Machine-learning estimates, not calculations

When Zn occupying one Mg site next to the La-on-Mg substitution in rock-salt MgO is calculated with ML-predicted HSE06, the binding energy (positive if they attract) (between neutral defects) is 0.87 eV.